Properties predicted by machine learning for materials that may not exist

an ML model of a learned potential gives amorphous As0.07Te0.75Se0.07S0.11 a density of 5.40 g/cm³.
an ML model of a learned potential predicts that amorphous Ga0.13Ge0.34Se0.44S0.09 has a density of 4.52 g/cm³.
an ML model of a learned potential predicts that amorphous Si40La31Ta29 oxide has a density of 5.26 g/cm³.
an ML model of a learned potential predicts that amorphous Si36Ga19S45 has a density of 2.77 g/cm³.
an ML model of a learned potential gives amorphous Ge0.13Si0.15As0.28Se0.44 a density of 3.90 g/cm³.
an ML model of a learned potential gives amorphous Ga13Si11Te59S17 a density of 4.62 g/cm³.
an ML model of a learned potential predicts that amorphous germanium yttrium oxynitride (Y/(Ge+Y) = 0.14, N/(N+O) = 0.3) has a density of 4.13 g/cm³.
an ML model of a learned potential predicts that amorphous Si50Y40Mg10 oxide has a density of 3.64 g/cm³.
an ML model of a learned potential predicts that amorphous As0.29Te0.22Se0.44S0.05 has a density of 4.55 g/cm³.
an ML model of a learned potential gives amorphous Ge0.45As0.21N0.13Se0.21 a density of 4.64 g/cm³.
an ML model of a learned potential gives amorphous As0.2Se0.33S0.47 a density of 3.19 g/cm³.
an ML model of a learned potential predicts that amorphous Ga0.06As0.1Te0.56Se0.06S0.22 has a density of 4.94 g/cm³.
an ML model of a learned potential gives amorphous silicon tantalum aluminum oxynitride (Ta/(Si+Ta+Al) = 0.12, Al/(Si+Ta+Al) = 0.1, N/(N+O) = 0.33) a density of 3.35 g/cm³.
an ML model of a learned potential predicts that amorphous Ga0.17Si0.72Sb0.11 has a density of 4.15 g/cm³.
an ML model of a learned potential gives amorphous Al62Ta23As15 oxide a density of 4.41 g/cm³.
an ML model of a learned potential predicts that amorphous Ge0.29Si0.05Sb0.28Te0.38 has a density of 5.48 g/cm³.
an ML model of a learned potential gives amorphous Si0.38Mg0.34Al0.28O1.52 a density of 2.63 g/cm³.
an ML model of a learned potential predicts that amorphous Ge0.11Si0.07As0.44Te0.38 has a density of 4.91 g/cm³.
an ML model of a learned potential gives amorphous silicon strontium scandium titanium oxynitride (Sr/(Si+Sr+Sc+Ti) = 0.23, Sc/(Si+Sr+Sc+Ti) = 0.2, Ti/(Si+Sr+Sc+Ti) = 0.06, N/(N+O) = 0.06) a density of 3.23 g/cm³.
an ML model of a learned potential gives amorphous Al0.13Ge0.39Se0.48 a density of 4.42 g/cm³.
an ML model of a learned potential predicts that amorphous silicon yttrium tantalum oxynitride (Y/(Si+Y+Ta) = 0.3, Ta/(Si+Y+Ta) = 0.21, N/(N+O) = 0.32) has a density of 4.85 g/cm³.
an ML model of a learned potential predicts that amorphous Sb0.18Te0.5Se0.32 has a density of 5.54 g/cm³.
an ML model of a learned potential gives amorphous Sb12Al8Se80 a density of 4.43 g/cm³.
an ML model of a learned potential predicts that amorphous Sb94Mg6 oxynitride with 16% N has a density of 4.95 g/cm³.